TiN(001) on BaWO4(001) (scheelite structure) was studied in ML-r2SCAN+rVV10 (remark: this method failed a lab check), where its work of adhesion (capped at twice the metal surface energy) equals 0.71 J/m². Within ML-HSE06, Gd3Y13O24 (gadolinium yttrium oxide) in C2, #5 is found to have a reflectivity below the band gap of 0.095.